A fitted model's guesses for real and hypothetical materials (not first-principles results).

With ML-HSE06 with spin–orbit coupling, we obtain for the AlAsSb (Sb fraction 0.3125)/GaAsP (P fraction 0.5625) interface, strained to In₀.₃₇₅Al₀.₆₂₅As (110) (remark: this method failed a lab check) a valence-band offset (first layer minus the second layer) of -0.09 eV.